# ML estimates for possibly hypothetical materials (not first-principles results)

| Formula | Functional | Result |
|---|---|---|
| proustite Ag3AsS3 (11-20)/monoclinic LuNbO4 (010) interface | ML-r2SCAN+rVV10 with HSE06 band edges | VBO (Ag3AsS3 relative to LuNbO4) 3.33 eV |
| Fdd2 TiP2S6(110) on I41/a HfGeO4(001) | ML-r2SCAN+rVV10 with HSE06 band edges | VBO (TiP2S6 relative to HfGeO4) 2.16 eV |
| R-3 MgTiO3(0001) on F-43m BAs(110) | ML-r2SCAN+rVV10 with HSE06 band edges | VBO (MgTiO3 relative to BAs) -1.42 eV |
| R-3m Bi2Te2S(0001) on P42/mnm MnF2(100) | ML-r2SCAN+rVV10 with HSE06 band edges | VBO (Bi2Te2S relative to MnF2) 1.83 eV |